Estimated by a model fitted to DFT

* cubic indium arsenide (100) grown on orthorhombic molybdenum trioxide (100): ML-predicted r2SCAN+rVV10 work of separation 0.4 J/m²
* P6/mmm NbAu2(10-11) on I4/mmm Pt2Si(112): ML-predicted r2SCAN+rVV10 work of separation 3.1 J/m²
* cubic TiRu(100) grown on cubic HfRu(100): ML-predicted r2SCAN+rVV10 work of separation 5.6 J/m²
* Fm-3m VH2(111) on P63mc MoN(11-20): ML-predicted r2SCAN+rVV10 work of separation 2.9 J/m²
* cubic V3Ge(100) grown on fcc cobalt(100): ML-predicted r2SCAN+rVV10 work of separation 4.8 J/m²
* Fd-3m Si(110) on R-3m Ba2PCl(10-14): ML-predicted r2SCAN+rVV10 work of separation 1.1 J/m²
* Imma BaAg2(112) on P4/nmm NaMgAs(101): ML-predicted r2SCAN+rVV10 (remark: this method failed a lab check: work of separation) work of separation 1 J/m²
* hexagonal manganese antimonide (10-10) grown on orthorhombic dicobalt silicide (001): ML-predicted r2SCAN+rVV10 work of separation 2.6 J/m²
* cubic LaRu2(111) grown on bcc tantalum(111): ML-predicted r2SCAN+rVV10 work of separation 3.9 J/m²
* titanium disilicide (111) [Fddd] grown on trigonal dititanium oxide (01-11): ML-predicted r2SCAN+rVV10 work of separation 2.8 J/m²
* Imma BaAg2(121) on Fm-3m Pd(111): ML-predicted r2SCAN+rVV10 work of separation 2.7 J/m²
* CsCl-type TbZn(110) grown on cubic YIr2(110): ML-predicted r2SCAN+rVV10 work of separation 3.7 J/m²
* tetragonal Nb3Si2(110) grown on orthorhombic rubidium tetrachlorozincate (001): ML-predicted r2SCAN+rVV10 (remark: this method failed a lab check: work of separation) work of separation 0.8 J/m²
* bcc sodium(100) grown on rhombohedral boron subphosphide (0001): ML-predicted r2SCAN+rVV10 (remark: this method failed a lab check: work of separation) work of separation 1.4 J/m²
* molybdenum dioxide (100) with a zinc(0001) overlayer: ML-predicted r2SCAN+rVV10 (remark: this method has passed no lab check, and failed one on pairs that react) work of separation 0.8 J/m²
* rhombohedral antimony telluride (0001) grown on orthorhombic copper cadmium germanium sulfide (010): ML-predicted r2SCAN+rVV10 work of separation 0.3 J/m²